1. monoclinic ordered ZrSe0.5S1.5 (space group C2/m, no. 12), F-on-Se substitution: ML-DD-RSH-CAM (remark: further charges may be stable) E_CBM - E(+/0) 0.02 eV